Compound & Symmetry & System & Functional & Remark & Result \\
\hline
Zr$_2$Zn$_3$O$_7$ & Cmmm & (113) face, from the bulk band edges & ML-HSE & - & ionization potential (IP) 7.0 eV \\
amorphous Si79Al21 oxynitride with 20% N & - & - & ML-r2SCAN+rVV10 & a learned potential made the glass & volumetric mass density 2.6 g cm⁻³ \\